Estimated by a model fitted to DFT

{"formula": "4H-SiC", "case": "Pd_C–Al_Si", "xc": "ML-HSE06 hybrid DFT", "pair binding energy (positive if bound) for Fermi energy at the conduction band edge [eV]": -0.67}
{"formula": "polar orthorhombic HfO2", "sg": "Pca2_1", "case": "Te_O–C_Hf", "xc": "surrogate HSE06 hybrid DFT", "remark": "shallow levels aren't counted", "charge-state transition level (4−/5−) referenced to the VBM [eV]": 5.73}
{"formula": "zinc-blende AlAs", "sg": "F-43m", "case": "Sr on Al's site next to interstitial K", "xc": "ML-predicted HSE06 hybrid DFT", "remark": "shallow levels aren't counted", "charge-state transition level (+/0) referenced to the VBM [eV]": 0.18}
{"formula": "c-Si", "case": "interstitial vanadium next to substitutional magnesium", "xc": "surrogate HSE06 hybrid DFT", "remark": "shallow levels aren't counted", "charge-state transition level (+/0) referenced to the VBM [eV]": 0.48}
{"formula": "monoclinic Ga2O3", "case": "Mn_i–Cr_i", "xc": "surrogate HSE06 hybrid DFT", "pair binding energy (positive if bound) for neutral pair from neutral constituents [eV]": 0.61}
{"formula": "ZB InP", "case": "Fe_i–Ge_In", "xc": "ML-predicted HSE06 hybrid DFT", "pair binding energy (positive if bound) for (Ge_In–Fe_i)^{•} from Ge_In^{•} + Fe_i^{×} [eV]": 0.09}
{"formula": "wurtzite GaN", "sg": "P6_3mc", "case": "Se_N–Mn_Ga", "xc": "ML-estimated HSE06 hybrid DFT", "pair binding energy (positive if bound) for neutral pair from neutral constituents [eV]": 2.47}
{"formula": "ZB GaAs", "case": "substitutional Br on the As site adjacent to substitutional Be on the Ga site", "xc": "surrogate HSE06 hybrid DFT", "pair binding energy (positive if bound) for (Be_Ga–Br_As)^{•} from Be_Ga′ + Br_As^{••} [eV]": 0.84}
{"formula": "wurtzite ZnO", "case": "O_i–F_O", "xc": "estimated HSE06 hybrid DFT", "pair binding energy (positive if bound) for neutral pair from neutral constituents [eV]": 0.17}
{"formula": "hexagonal BN", "case": "Co_i–F_N", "xc": "ML-predicted HSE06 hybrid DFT", "remark": "shallow levels aren't counted", "charge-state transition level (0/−) referenced to the VBM [eV]": 4.14}
{"formula": "cubic GaP", "case": "Cu_i–Ta_Ga", "xc": "ML-predicted HSE06 hybrid DFT", "pair binding energy (positive if bound) for (Ta_Ga–Cu_i)^{×} from Ta_Ga^{×} + Cu_i^{×} [eV]": 0.81}
{"formula": "garnet Al5Y3O12", "case": "interstitial bromine (Br_i) diffusion, q=+1", "xc": "estimated r2SCAN meta-GGA", "migration barrier [eV]": 0.72}
{"formula": "rutile SnO2", "case": "interstitial chromium (Cr_i) diffusion, q=+6", "xc": "surrogate r2SCAN meta-GGA", "migration barrier [eV]": 1.08}
{"formula": "monoclinic ZrO2", "sg": "P21/c", "case": "interstitial Cl next to interstitial Co", "xc": "ML-estimated HSE06 hybrid DFT", "remark": "shallow levels aren't counted", "charge-state transition level (−/2−) under the CBM [eV]": 0.26}
{"formula": "CaF2", "sg": "Fm-3m", "case": "As on Ca's site next to Y on Ca's site", "xc": "surrogate HSE06 hybrid DFT", "pair binding energy (positive if bound) for (As_Ca–Y_Ca)′′ from As_Ca′′′ + Y_Ca^{•} [eV]": 1.52}
{"formula": "cubic In2O3", "case": "N_O–Cu_In", "xc": "ML-estimated HSE06 hybrid DFT", "remark": "shallow levels aren't counted", "charge-state transition level (3+/2+) referenced to the VBM [eV]": 1.25}
{"formula": "zincblende ZnS", "case": "interstitial germanium (Ge_i) diffusion, q=-2", "xc": "ML-estimated r2SCAN meta-GGA", "migration barrier [eV]": 0.93}
{"formula": "diamond-cubic Ge", "sg": "Fd-3m", "case": "Be_i–N_Ge", "xc": "surrogate HSE06 hybrid DFT", "pair binding energy (positive if bound) for (N_Ge–Be_i)^{•} from N_Ge′ + Be_i^{••} [eV]": 2.26}
{"formula": "2H-MoS2", "sg": "P63/mmc", "case": "F on S's site next to Ge on Mo's site", "xc": "surrogate HSE06 hybrid DFT", "pair binding energy (positive if bound) for (F_S–Ge_Mo)′′ from F_S^{×} + Ge_Mo′′ [eV]": 0.67}
{"formula": "α-quartz SiO2", "sg": "P3_221", "case": "Cu_i–Ge_Si", "xc": "ML-HSE06 hybrid DFT", "pair binding energy (positive if bound) for (Ge_Si–Cu_i)^{••} from Ge_Si^{×} + Cu_i^{••} [eV]": 0.04}
{"formula": "rocksalt MgO", "case": "Nb_Mg–N_O", "xc": "ML-predicted HSE06 hybrid DFT", "pair binding energy (positive if bound) for (N_O–Nb_Mg)^{×} from N_O′ + Nb_Mg^{•} [eV]": 1.15}
{"formula": "hexagonal La2O3", "sg": "P-3m1", "case": "Al on La's site next to S on O's site", "xc": "ML-predicted HSE06 hybrid DFT", "pair binding energy (positive if bound) for Fermi energy at the conduction band edge [eV]": 0.48}
{"formula": "HfZrO4", "sg": "Pc", "case": "B on Hf's site next to In on Zr's site, an ordered alloy", "xc": "ML-estimated HSE06 hybrid DFT", "pair binding energy (positive if bound) for (B_Hf–In_Zr)^{•} from B_Hf^{•} + In_Zr^{×} [eV]": 1.18}
{"formula": "rhombohedral LaAlO3", "sg": "R-3c", "case": "Na on La's site next to Zn on Al's site", "xc": "ML-HSE06 hybrid DFT", "pair binding energy (positive if bound) for Fermi energy at mid-gap [eV]": -0.28}
{"formula": "corundum Al2O3", "case": "interstitial tungsten (W_i) diffusion, q=+3", "xc": "surrogate r2SCAN meta-GGA", "migration barrier [eV]": 3.54}
{"formula": "diamond (C)", "case": "Ni_i–S_C", "xc": "surrogate HSE06 hybrid DFT", "pair binding energy (positive if bound) for neutral pair from neutral constituents [eV]": 2.37}
{"formula": "wurtzite AlN", "sg": "P63mc", "case": "Re on Al's site next to S on N's site", "xc": "surrogate HSE06 hybrid DFT", "pair binding energy (positive if bound) for Fermi energy at the valence band edge [eV]": -1.79}
{"formula": "HfSiO4", "sg": "I4_1/amd", "case": "Sn_Si–F_O", "xc": "ML-estimated HSE06 hybrid DFT", "pair binding energy (positive if bound) for (F_O–Sn_Si)′′′ from F_O′ + Sn_Si′′ [eV]": 0.77}
{"formula": "CuAu-type GaInAs2", "case": "Na_i–Vac_As, an ordered alloy", "xc": "surrogate HSE06 hybrid DFT", "pair binding energy (positive if bound) for (Vac_As–Na_i)^{×} from Vac_As^{•} + Na_i^{•} + 2 e⁻ [eV]": 0.38}
{"formula": "zincblende ZnSe", "case": "interstitial rhenium (Re_i) diffusion, q=0", "xc": "ML-predicted r2SCAN meta-GGA", "migration barrier [eV]": 0.92}
{"formula": "BAs", "sg": "F-43m", "case": "Zr migration by the interstitial mechanism, zinc-blende, charge +2", "xc": "ML-predicted r2SCAN meta-GGA", "migration barrier [eV]": 2.42}